crystal	space group	system	functional	remark	result
LaSc7O12	P-1	(110) surface	ML-r2SCAN meta-GGA	-	adsorption energy of H by r2SCAN 0.75 eV
rubidium lead zinc selenide (Rb2PbZn2Se4)	C2/m	-	ML-r2SCAN and r2SCAN+rVV10	-	electronic permittivity 5.90
Ag(001) on LaPO4(010) (monazite structure)	-	-	ML-r2SCAN+rVV10 with HSE06 band edges	-	electron barrier 3.41 eV
Ti2RuIn intermetallic	Cmcm	-	ML-r2SCAN meta-GGA	-	plasma frequency 2.32 eV
strontium terbium sulfide (SrTb2S4)	Pnma	at 300 K	ML-r2SCAN+rVV10	-	isotopically pure lattice thermal conductivity 2.43 W/(m K)
tetragonal AlInAs2 (001) [zincblende (100)]/spinel zinc rhodium oxide (100) heterojunction	-	-	ML-r2SCAN+rVV10 with HSE06 band edges	-	valence offset (film less substrate) 0.77 eV
I-42d CuAlS2(110) on F-43m GaAs(110)	-	-	ML-r2SCAN+rVV10	this method failed a lab check	work of separation 1.01 J/m²
barium chromium niobium oxide (Ba4CrNb3O12)	P-4m2	-	ML-r2SCAN+U	-	formation energy -3.12 eV per atom
CaMg intermetallic	Pn-3m	(110) slab	ML-r2SCAN meta-GGA	-	work function 3.06 eV
a-Fe8TaP	-	-	ML-r2SCAN meta-GGA	a learned potential made the glass	density 8.77 g/cm³
Li10Au3Zn4InAl2As10	C222	(101) slab	ML-r2SCAN meta-GGA	-	ionization energy 4.18 eV
barium titanium gallium nitride (Ba7Ti18Ga22N2)	P-3m1	-	ML-r2SCAN meta-GGA	-	shear modulus 43.7 GPa
manganese cobalt palladium oxide (MnCoPd2O4)	P-31m	-	ML-DFT (PBEsol)	-	phonon-limited resistivity at 300 K 10.3 μΩ cm
NaTa0.25Sb0.75O3/La0.5Bi0.5ScO3 on BaZr0.25Ti0.75O3(001)	-	-	an ML model of a dielectric-dependent hybrid+SOC	this method failed a lab check	electron barrier from the first layer into the second 1.64 eV
Ti2Ga on GaSb(110)	-	-	ML-r2SCAN meta-GGA	-	interface energy 0.77 J/m²
cesium cadmium scandium selenide (CsCdScSe3)	P2_1/m	(121) slab	ML-r2SCAN meta-GGA	-	ionization energy 4.75 eV
K3PS4	P-42_1c	(100) slab, from the bulk band edges	ML-r2SCAN meta-GGA	-	ionization energy 5.10 eV
Y6Au2Al intermetallic	Immm	(013) slab	ML-r2SCAN meta-GGA	-	surface energy 1.15 J/m²
monoclinic Pt3Si (110) on top of orthorhombic Y3TaO7 (010), lattice match 2	-	-	ML-r2SCAN+rVV10 with HSE06 band edges	this method failed a lab check	electron barrier 2.49 eV
iron sulfide (Fe2S3)	R-3c	Fe diffusion via vacancies, ion charge: 3, path: the easiest	ML-r2SCAN+U on a learned potential's paths	-	migration barrier 1.06 eV
Al	P63/mmc	dilute Ru solute	ML-r2SCAN meta-GGA	-	heat of solution from its element -1.83 eV
lanthanum dicarbide/InAlP2 (001) interface	-	-	ML-r2SCAN meta-GGA	-	interface energy -0.57 J/m²
calcium tantalum nitride (Ca2Ta3N6)	P6_3/mcm	-	ML-r2SCAN, quasi-harmonic to first order	-	mean linear thermal expansion at 300 K by r2SCAN 8.2 10⁻⁶/K
actinium lanthanum magnesium germanide (Ac2La2MgGe6)	P-62m	(11-20) slab	ML-r2SCAN meta-GGA	-	work function 3.35 eV